A fitted model's guesses for known or invented materials (not simulated directly).

[ML-DFT (r2SCAN)] orthorhombic V₂NbCo₃ [Imma], (123) surface: F adsorption energy (r2SCAN) = -2.0 eV
[an ML model of the study of adsorption in HSE06 (starting from r2SCAN's structures)] tetragonal tantalum dinitride (TaN₂) [P4₂/mnm], (100) surface: HSE06 adsorption energy of OH = 0.4 eV
[ML-RPBE] trigonal YScCSe [P3̄m1], (0001) surface: ΔE_O (RPBE) = -1.1 eV
[ML-DFT (r2SCAN)] tetragonal KGa₂TiSbO₈ [P4₂/m], (101) surface: adsorption energy of NH₂ calculated with the r²SCAN functional = 0.5 eV
[ML-DFT (r2SCAN)] triclinic CsLa₄UIr₃O₁₈ [P1], (11̄4) surface: H adsorption energy (r2SCAN) = -1.8 eV
[an ML model of the study of adsorption in HSE06 (starting from r2SCAN's structures)] triclinic Sr₃La₆Co₂NiS₆ [P1], (102̄) surface: HSE06 adsorption energy of CO = -2.1 eV
[an ML model of the study of adsorption in HSE06 (starting from r2SCAN's structures)] Y3Pd3Ga8 [Immm], (100) surface: adsorption energy E_ads of H at the HSE06 level = -0.5 eV
[an ML model of the study of adsorption in HSE06 (starting from r2SCAN's structures)] orthorhombic ZnY₂O₄ [Pnma], (001) surface: adsorption energy E_ads of F at the HSE06 level = 1.0 eV